Estimates, from a fitted model

# ML-estimated dielectric constant ε_∞
VInTe4: 12.4
Rb0.6Cs0.4Br: 2.48
C1.88N0.12Rh0.91: 10.9
Ca4ZrP4: 8.3
Ca3MgNb2O9: 4.19
Ga3BO6: 3.26
CaH3Br2Cl: 3.10
B0.92Dy0.08Br3: 3.29
Ga2FeTe4: 10.0
Pb0.25Sn0.75Se: 25.6
Mg0.2Nb1.8Pb1.83O6.39: 5.7
Hg6BClO10: 4.24
Nd4Fe9Bi3S24: 9.7
SeSn0.41Zn0.59: 9.1
MgBi4S7: 12.4
Cd0.84Zn0.16As2: 11.0